Machine-learning estimates, not calculations

AuSn(10-11) [P6<sub>3</sub>/mmc] on YPd<sub>3</sub>(100) [Pm-3m] by ML-predicted r²SCAN+rVV10 → W<sub>sep</sub> 2.8 J m-2
NbSe<sub>2</sub>(0001) [P6<sub>3</sub>/mmc] on LaOS(110) [Cmce] by ML-predicted r²SCAN+rVV10 (remark: this method failed a lab check: work of separation) → W<sub>sep</sub> 0.6 J m-2
Fd-3m LaRu2(111) on P63/mmc Ta3AlC2(0001) by ML-predicted r²SCAN+rVV10 → W<sub>sep</sub> 3.4 J m-2
LaMg<sub>2</sub>(100) [Fd-3m] on Ba<sub>2</sub>ZrO<sub>4</sub>(001) [I4/mmm] by ML-predicted r²SCAN+rVV10 (remark: this method failed a lab check: work of separation) → W<sub>sep</sub> 1.3 J m-2
P6/mmm NbAu2(11-20) on I4/mmm In(001) by ML-predicted r²SCAN+rVV10 → W<sub>sep</sub> 2.4 J m-2
PaAs(100) [Fm-3m] on BP(100) [F-43m] by ML-predicted r²SCAN+rVV10 (remark: this method failed a lab check: work of separation) → W<sub>sep</sub> 2.3 J m-2
Ta<sub>5</sub>B<sub>6</sub>(010) [Cmmm] on ScS(100) [Fm-3m] by ML-predicted r²SCAN+rVV10 → W<sub>sep</sub> 2.5 J m-2
BaAl<sub>2</sub>O<sub>4</sub>(0001) [P6<sub>3</sub>22] on BN(111)B [F-43m] by ML-predicted r²SCAN+rVV10 → W<sub>sep</sub> 3.6 J m-2
Ca(110) [Fm-3m] on TiW(110) [Fd-3m] [bcc (110)] by ML-predicted r²SCAN+rVV10 → W<sub>sep</sub> 1.9 J m-2
rutile-type IrO<sub>2</sub>(101)–Bi(0001) interface by ML-predicted r²SCAN+rVV10 (remark: this method has passed no lab check, and failed one on pairs that react) → W<sub>sep</sub> 1.1 J m-2
Nb<sub>5</sub>N<sub>6</sub>(10-10) [P6<sub>3</sub>/mcm] on Nb<sub>5</sub>Si<sub>3</sub>(100) [I4/mcm] by ML-predicted r²SCAN+rVV10 → W<sub>sep</sub> 4.4 J m-2
P4/mmm CoPt(001) on I4/m Nb4N5(001) by ML-predicted r²SCAN+rVV10 → W<sub>sep</sub> 2.9 J m-2
SrPd<sub>5</sub>(0001) [P6/mmm] on MgO<sub>2</sub>H<sub>2</sub>(0001) [P-3m1] by ML-predicted r²SCAN+rVV10 (remark: this method failed a lab check: work of separation) → W<sub>sep</sub> 0.6 J m-2
TaN(11-20) [P-6m2] on NbN(10-11) [P-6m2] by ML-predicted r²SCAN+rVV10 → W<sub>sep</sub> 4.1 J m-2
Ni<sub>3</sub>S<sub>2</sub>(01-12) [R32] on SrF<sub>2</sub>(110) [Fm-3m] by ML-predicted r²SCAN+rVV10 (remark: this method failed a lab check: work of separation) → W<sub>sep</sub> 0.7 J m-2
Be(10-11) [P6<sub>3</sub>/mmc] on NaInSe<sub>2</sub>(10-14) [R-3m] by ML-predicted r²SCAN+rVV10 (remark: this method failed a lab check: work of separation) → W<sub>sep</sub> 0.9 J m-2
WSi<sub>2</sub>(110) [I4/mmm] on PaIr<sub>3</sub>(111) [Pm-3m] by ML-predicted r²SCAN+rVV10 → W<sub>sep</sub> 4.1 J m-2
P6/mmm NdGa2(10-11) on P6/mmm TaB2(10-12) by ML-predicted r²SCAN+rVV10 → W<sub>sep</sub> 3.1 J m-2
BaZnOS(010) [Cmcm] on PbTiO<sub>3</sub>(100) [P4mm] by ML-predicted r²SCAN+rVV10 → W<sub>sep</sub> 0.7 J m-2
LaZn(110) [Pm-3m] on NiSi(111) [Pnma] by ML-predicted r²SCAN+rVV10 → W<sub>sep</sub> 2.9 J m-2
YZn(110) [Pm-3m] on Cd(0001) [P6<sub>3</sub>/mmc] by ML-predicted r²SCAN+rVV10 → W<sub>sep</sub> 1.8 J m-2
LaRu<sub>2</sub>(110) [Fd-3m] on Ta(110) [Im-3m] by ML-predicted r²SCAN+rVV10 → W<sub>sep</sub> 4.5 J m-2
YCu<sub>5</sub>(11-21) [P6/mmm] on MgB<sub>4</sub>(101) [Pnma] by ML-predicted r²SCAN+rVV10 (remark: this method failed a lab check: work of separation) → W<sub>sep</sub> 2.7 J m-2
Ta<sub>2</sub>B(101) [I4/mcm] on Gd<sub>2</sub>BiO<sub>2</sub>(001) [I4/mmm] by ML-predicted r²SCAN+rVV10 → W<sub>sep</sub> 3 J m-2